Learned estimates of DFT results for real and hypothetical materials (not first-principles results)

ordered Ga0.875Al0.125As [F-43m], As vacancy defect by ML-DD-RSH-CAM (remark: further charges may be stable) -> (+/0) donor level above the valence band 1.1 eV